{"formula": "cubic CoFeNbGe", "sg": "F-43m, No. 216", "case": "(110) face", "xc": "ML-r2SCAN", "surface energy [J/m²]": 2.09}